Neither calculated nor measured, every value below is a machine-learned model's estimate of what the named method would find. Some random noise has been added.

Evaluating the segregation energy per dopant atom for an extra boron atom between lattice sites at the interface that Si(100) forms with V3Ir (remark: an idealized interface) with estimated r²SCAN gives about -3.67 eV.
We report the estimated r2SCAN+rVV10 interfacial work of separation (both surfaces relaxed, impurity retained by the one that binds it more strongly) for Cu(001)/Al-terminated 211 MAX-type V2AlC(0001) with zirconium at a coverage of 0.81 ML between film and substrate (remark: this method has passed no lab check, and failed one on pairs that react) as 4.0 J m⁻².
With the estimated r²SCAN functional, the dopant segregation energy (best interface site relative to the semiconductor interior, negative if the interface is preferred) for substitutional gallium on the Si site at the Si(100) face beneath a layer of Ti3Au (remark: an idealized interface) works out to about -1.0 eV.
Question: For the Ag_i–Ni_i complex in anatase titanium(IV) oxide, what is the binding energy (positive if they attract) (between neutral defects) in estimated HSE06? Answer: -0.03 eV.
Estimated relaxed work of adhesion for the Ni(001)-on-matlockite-type BiOCl(001) interface carrying 9.3e14 atoms/cm² of sulfur (remark: not checked against measurements) (estimated r²SCAN): about 0.12 J m⁻².
For Sn(100) on HfO2(001) (baddeleyite type) with 4.7e14 carbon atoms per square centimetre trapped beneath the film (remark: not checked against measurements), estimated r²SCAN gives the relaxed interfacial work of separation as 0.3 J m⁻².
The estimated HSE06 prediction for the binding energy (positive if they attract) (between neutral defects) of In on Cd's site next to Zn on Cd's site in zinc-blende CdTe (F-43m) is 0.4 eV.
The estimated HSE06 value of the binding energy Eb (energy released on pairing) for neutral defects for In on B's site next to Sn on B's site in cubic BAs (F-43m) is about -0.1 eV.
System: the interface between Ru(0001) and zircon-type YVO4(110) containing hydrogen impurities at 6.3e14 cm⁻² (remark: this method failed a lab check: a work of adhesion's change between two substrates); functional: estimated r2SCAN+rVV10; relaxed separation energy per unit area: 0.84 J m⁻².
Within estimated HSE06, the E_b (positive = bound) for neutral defects for the complex formed by an O atom occupying a P lattice site and a Na interstitial (O_{P}–Na_{i}) in InP comes to 0.4 eV.
Next is a Co interstitial paired with a Zr interstitial in zinc-blende SiGe (atomically ordered alloy), where estimated HSE06 puts the pair binding energy (positive if bound) for neutral defects at 1.46 eV.
